1. Y6Ni2Ag intermetallic (space group P-62m), (0001)-oriented surface: ML-r²SCAN+rVV10 surface energy 1.2 J/m2